Surrogate-model predictions

Crystal  Method  Remark  Work of separation [J/m²]
Ni (100) grown on bcc W (111)  ML-estimated r2SCAN+rVV10  -  4.66
P63/mmc Pt2B(0001) on C2/m TaAs2(10-1)  ML-estimated r2SCAN+rVV10  -  2.29
hexagonal NbN (10-11) grown on Ti2AlN (0001)  ML-estimated r2SCAN+rVV10  -  3.96
Li (110) grown on SrTl (100)  ML-estimated r2SCAN+rVV10  -  1.52
Al (100) grown on TbZn (111)  ML-estimated r2SCAN+rVV10  -  2.28
TiIr3 (110) grown on ThP (100)  ML-estimated r2SCAN+rVV10  -  3.53
Ba2NF (01-12) grown on Si (111)  ML-estimated r2SCAN+rVV10  -  0.96
R-3m Bi2Te2Se(0001) on F-43m GaSb(111)B  ML-estimated r2SCAN+rVV10  -  0.33
Hf2S (0001) grown on AlNbO4 (110)  ML-estimated r2SCAN+rVV10  this method failed a lab check: work of separation  2.56
Fm-3m Au(111) on Fdd2 Au2O3(010)  ML-estimated r2SCAN+rVV10  this method failed a lab check: work of separation  1.93
Cmce Ga(001) on Fm-3m NiSi2(110)  ML-estimated r2SCAN+rVV10  -  1.52
Co2B (101) grown on Ni3Sn4 (100)  ML-estimated r2SCAN+rVV10  -  3.57
Fe3Al (100) grown on PmPo (100)  ML-estimated r2SCAN+rVV10  -  2.01
Ce (001) coating on δ-MoN-structured MoN (10−11)  ML-estimated r2SCAN+rVV10  this method has passed no lab check, and failed one on pairs that react  3.59
Zr (0001) grown on Sr (0001)  ML-estimated r2SCAN+rVV10  -  1.84
NiTe2 (0001) grown on LaPb3 (110)  ML-estimated r2SCAN+rVV10  -  1.1
R-3m Sb(0001) on Fd-3m MgCu2(111)  ML-estimated r2SCAN+rVV10  -  1.32
AlB2-type YSi2 (10-10) grown on AlAs (100)  ML-estimated r2SCAN+rVV10  this method failed a lab check: work of separation  2.15
PrCd (111) grown on Rh (111)  ML-estimated r2SCAN+rVV10  -  3.77
CuZn (110) coating on orthorhombic perovskite-structured CaTiO3 (001)  ML-estimated r2SCAN+rVV10  this method failed a lab check: a work of adhesion's change between two substrates  0.87
CaCO3 (0001) grown on SiO2 (101) [P41212]  ML-estimated r2SCAN+rVV10  -  2.47
Sr4As2O (001) grown on InOF (011)  ML-estimated r2SCAN+rVV10  -  1.6
TiAl (001) grown on Cs2PtC2 (11-20)  ML-estimated r2SCAN+rVV10  this method failed a lab check: work of separation  1.48
P21/m MoTe2(001) on Pm-3m MgAu(100)  ML-estimated r2SCAN+rVV10  -  1.06
Pm-3m HoRh(110) on Im-3m Na(110)  ML-estimated r2SCAN+rVV10  -  1.08
Ti2N (210) grown on YP (100)  ML-estimated r2SCAN+rVV10  -  2.17
Sc (0001) coating on SiO2 (110) (rutile type)  ML-estimated r2SCAN+rVV10  this method failed a lab check: a work of adhesion's change between two substrates  2.63
AlB2 (0001) grown on YAlO3 (110)  ML-estimated r2SCAN+rVV10  this method failed a lab check: work of separation  1.3
LiZn (110) grown on Na (110)  ML-estimated r2SCAN+rVV10  -  0.97
Fm-3m Rh2P(110) on Fm-3m NaI(110)  ML-estimated r2SCAN+rVV10  this method failed a lab check: work of separation  0.65
P4/mmm MnPt(001) on P63/mmc AuSn(10-10)  ML-estimated r2SCAN+rVV10  -  2.44
Ni3Ge (111) grown on Co2FeSi (111)  ML-estimated r2SCAN+rVV10  -  4.15